# Values estimated by a neural network for known or invented materials

ML-r2SCAN+rVV10 predicts that platinum disulfide monolayer on an antimony(01-12) electrode has a unrelaxed work of separation of 0.39 J/m².